Estimates, from a fitted model

For each compound: ML-estimated average atomic volume [Å³/atom]; ML-estimated thermal conductivity λ [W/(cm K)]
NaC3SCl2O4F2 | 17.01, 0.013
PbBi2O4 | 18.02, 0.014
VNiSe2O7 | 12.57, 0.022
Lu2TlAu | 23.3, 0.20
cubic Mn8Zr21Ge7C12 (space group Fm-3m, cubic) | 15.08, 0.054
CeMgAl2 | 22.6, 0.13
C8K7ClO2Ru | 21.2, 0.014
Mg0.3Mn0.7P2 | 14.74, 0.066
FeH5S2N2O5 | 10.13, 0.017
MoH8O4N2 | 9.41, 0.019
GdO0.62F0.38MoS2 | 17.37, 0.023
CaMg2FeH8 | 8.98, 0.031
Cs0.7Li0.3Ru4O8 | 12.12, 0.036
KCs3Al4Si4O16 | 15.82, 0.020
Yb5Si6Co4Ag17 | 17.12, 0.16
Ce2Zr2NbS | 24.2, 0.016
Cd2Cl5K | 26.5, 0.009
TeH2O3 | 11.44, 0.017
Co2Si5SO5 | 13.98, 0.050
SmV2O4 | 11.46, 0.049
KLaMgS3 | 26.3, 0.017
BaMn2As2O8 | 13.54, 0.024
Cu2Cr3SbO8 | 10.65, 0.037
Ta4FeBi4O10 | 15.33, 0.022